Estimated by a model fitted to DFT

According to surrogate r2SCAN, P interstitial migration in 3C-silicon carbide (+3 charge state) has a migration barrier of 2.38 eV.